Approximate values from a learned model (not simulated directly):

With ML-DFT (r2SCAN), we obtain for Mn9Si8Ge7Ru2 (P3m1) a second-order elastic constant C13 of 73 GPa.